Surrogate-model predictions for real and hypothetical materials (not calculations)

ML-r2SCAN+U run on triclinic Mn7OF18 in #2 finished: formation energy from the elements = -2.73 eV per atom
ML-r2SCAN and r2SCAN+rVV10 run on K2PdBr6 in Fm-3m finished: static relative permittivity = 8.7